Machine-learning estimates for real and hypothetical materials (not calculations).

- orthorhombic TiAuZn in Immm, orthorhombic: ML-r²SCAN density 10.8 g/cm³
- B4Fe3ScO12 in P4mm, at 300 K: ML-r2SCAN+U lattice thermal conductivity (c) 6.3 W/(m K)
- rhombohedral ScBe4C2N in R3m, rhombohedral: ML-HSE volume 8.10 Å³/atom
- Ca2NiSn2 in Pmmn: ML-r²SCAN cohesive energy with spin-orbit coupling 3.56 eV/atom
- hexagonal Cs3CoO3 in P6_3/m, hexagonal: ML-r2SCAN+U mean field temperature 14.6 K
- orthorhombic CsMnGaF6 in Imma, orthorhombic, at a temperature of 300 K: ML-r2SCAN+U isochoric heat capacity 2.30 MJ/(m³ K)
- Bi2CoRhO6 in P4/mmm: ML-r2SCAN+U (remark: probably metallic, and in good metals electrons carry most of the heat) minimum lattice thermal conductivity 1.13 W/(m K)
- cubic YCo2Al in Fm-3m, cubic: ML-r²SCAN (remark: probably metallic, and in good metals electrons carry most of the heat) minimum lattice thermal conductivity 1.01 W/(m K)
- orthorhombic CaMgAg9Au6 in Immm, orthorhombic: ML-r²SCAN interband ε2 (0.5 eV) 107
- cubic ScZn13 in Fm-3c, cubic: ML-r²SCAN states at the Fermi level 0.208 per eV per atom
- monoclinic Ta4O7F5 in C2/m, monoclinic: ML-r²SCAN rms Fermi velocity 3.98 ×10⁵ m/s
- orthorhombic Zr3MgRhIr2In2 in Amm2, orthorhombic: ML-r²SCAN colour CIELAB (L*) 77.2
- tetragonal La3Y2Si7Rh9 in P4/mmm, tetragonal: ML-r²SCAN interband ε2 (0.5 eV) 57
- tetragonal Ru2PdGa3 in P4/mmm, tetragonal: ML-r²SCAN reflectance (650 nm) 43.4 %
- orthorhombic Ba3YO3Cl3 in Pnma, orthorhombic, at a temperature of 300 K: ML-r2SCAN+rVV10 lattice thermal conductivity (c) 0.89 W/(m K)
- orthorhombic La4In3FeSn12Rh8 in Immm, orthorhombic: ML-r²SCAN mean interband ε2 from 800 to 2500 nm 32.7
- hexagonal GdAu3O6 in P6_3mc, hexagonal: ML-r²SCAN electron density of states mass 2.39 m_e
- cubic Rb4ZnCd3F12 in Im-3m, cubic: ML-r²SCAN density 4.94 g/cm³
- tetragonal Ca2YIr7P3 in I-4m2, tetragonal: ML-r²SCAN highest plasma frequency 3.12 eV
- orthorhombic Mg4As2BrClO8 in Pna2_1, orthorhombic: ML-r²SCAN gap slope with pressure 58 meV/GPa
- hexagonal RbGd2H2S2 in P6_3/mmc, hexagonal, neutral point defect V_Rb, Rb-rich conditions: ML-r²SCAN unrelaxed formation energy 1.54 eV
- VO(AsO4) in C2/c: ML-r2SCAN shifted to the HSE06 gap refractive index at long wavelengths 2.14
- TaP2Ru2Pt in C2/m, (40-1) surface: ML-r²SCAN tensile surface stress averaged over directions 2.90 N/m
- orthorhombic YMg4Ge7IrRh7 in Pnma, orthorhombic: ML-r²SCAN Debye temperature of the mean phonon frequency 346 K